Approximate values from a learned model for materials that may not exist:

A neutral missing oxygen atom in Fe₂CoRhS₂O₁₂ (P4/nmm) (O-rich conditions) was studied in ML-r2SCAN+U, where its formation enthalpy equals 2.16 eV.
Within ML-DFT (r2SCAN), a neutral missing oxygen atom in Bi₃PdSi₂O₁₁ (Pnnn) (O-rich conditions) is found to have a formation enthalpy of 0.16 eV.
Within ML-DFT (r2SCAN), a neutral O vacancy in CuInO(PO4) (Pnma) (O-rich) is found to have a formation enthalpy of 3.75 eV.
Within ML-DFT (r2SCAN), a neutral missing scandium atom in europium scandium telluride (EuSc₂Te₄) (P2/m) (Sc-rich conditions) is found to have a formation enthalpy of 4.24 eV.
Within ML-DFT (r2SCAN), a neutral missing palladium atom in intermetallic Pd₁₆Pt₈Rh (C2/m) (Pd-rich conditions) is found to have a formation enthalpy of 0.91 eV.
Within ML-DFT (r2SCAN), a neutral N vacancy in BaHfN2 (R-3m) (N-rich) is found to have a formation enthalpy of 2.25 eV.
A neutral Cu vacancy in Cu2CdGeTe2Cs2 (Fmm2) (Cu-rich) was studied in ML-DFT (r2SCAN), where its formation enthalpy equals 0.00 eV.
A neutral O vacancy in NiTa2O6 (Pbcn) (O-rich) was studied in ML-r2SCAN+U, where its formation enthalpy equals 6.13 eV.
A neutral Se vacancy in CsDyCdSe3 (Cmcm) (Se-rich) was studied in ML-r2SCAN+rVV10, where its formation enthalpy equals 2.76 eV.
A neutral missing zinc atom in intermetallic ZnAl (Cmcm) (Zn-rich conditions) was studied in ML-DFT (r2SCAN), where its formation enthalpy equals 0.38 eV.
Within ML-DFT (r2SCAN), a neutral missing molybdenum atom in molybdenum silicide (Mo₄Si₇) (P4̄c2) (Mo-rich conditions) is found to have a formation enthalpy of 2.57 eV.
Within ML-DFT (r2SCAN), a neutral missing boron atom in nickel tin boride (Ni₂₁Sn₂B₆) (Fm3̄m) (B-rich conditions) is found to have a formation enthalpy of 1.84 eV.